Estimated by a model fitted to DFT

| crystal | space group | case | method | remark | result |
|---|---|---|---|---|---|
| monoclinic O2Zr | - | Cu–W defect pair (Cu_i–W_Zr) | ML-HSE06 | - | binding energy of the complex for W_Zr (q = +2) + Cu_i (q = +2) ⇌ (W_Zr–Cu_i) (q = +4) (positive = bound) -0.53 eV |
| low quartz (O2Si) | - | Li–As defect pair (LiSi–AsSi) | estimated HSE06 | - | binding energy of the complex for As_Si (q = +1) + Li_Si (q = -1) ⇌ (As_Si–Li_Si) (q = 0) (positive = bound) 2.07 eV |
| cubic CSi | F-43m, no. 216 | migration of the Cu_C–v_C pair, 3C, q=+1 | ML-estimated r2SCAN | - | migration barrier 4.88 eV |
| orthorhombic F3Y | Pnma, no. 62 | Cr hopping between interstitial positions, orthorhombic, q=0 | ML-r2SCAN | - | migration barrier 0.8 eV |
| cubic AsB | F-43m, no. 216 | Cu–Mn defect pair (Cu_i–Mn_B) | estimated HSE06 | shallow levels aren't counted | Ec − ε(+1/0) 0.18 eV |
| zinc-blende GaSb | - | Sc–F defect pair (ScGa–FSb) | surrogate HSE06 | - | binding energy of the complex for F_Sb (q = +1) + Sc_Ga (q = 0) ⇌ (F_Sb–Sc_Ga) (q = +1) (positive = bound) 0.77 eV |
| wurtzite GaN | - | W–P defect pair (WGa–PN) | ML-HSE06 | shallow levels aren't counted | ε(+3/+2) − Ev 1.16 eV |
| hexagonal La2O3 | P-3m1, no. 164 | Ni–P defect pair (Ni_i–P_La) | ML-estimated HSE06 | - | binding energy of the complex for neutral pair from neutral constituents (positive = bound) 1.2 eV |
| zinc-blende AlAs | F-43m, no. 216 | W–Sn defect pair (WAl–SnAl) | surrogate HSE06 | - | binding energy of the complex for neutral pair from neutral constituents (positive = bound) 0.58 eV |
| beta-N4Si3 | P63/m, no. 176 | Y–B defect pair (YSi–BSi) | ML-estimated HSE06 | - | binding energy of the complex for B_Si (q = -1) + Y_Si (q = 0) ⇌ (B_Si–Y_Si) (q = -1) (positive = bound) 1 eV |
| BeO | P63mc | In migration by the interstitial mechanism, wurtzite, charge +1 | ML-estimated r2SCAN | - | migration barrier 0.83 eV |
| hexagonal NTa | P-6m2, no. 187 | migration of the Fe_N–v_N pair, WC-type | ML-r2SCAN | - | migration barrier 4.81 eV |
| diamond cubic Si | Fd-3m | Bi on Si's site next to interstitial vanadium (V, which isn't a vacancy) | surrogate HSE06 | shallow levels aren't counted | Ec − ε(+2/+1) 0.57 eV |
| θ-Al2O3 | C2/m, no. 12 | Cr–I defect pair (Cr_i–I_O) | estimated HSE06 | - | binding energy of the complex for I_O (q = +1) + Cr_i (q = +3) ⇌ (I_O–Cr_i) (q = +4) (positive = bound) -1.12 eV |
| cubic Sc2O3 | Ia-3 | F on O's site next to Sr on Sc's site | estimated HSE06 | shallow levels aren't counted | Ec − ε(0/-1) 0.19 eV |
| 2H-WS2 | P63/mmc | Sr on W's site next to a vacancy of W | surrogate HSE06 | - | binding energy of the complex for neutral pair from neutral constituents (positive = bound) 2.83 eV |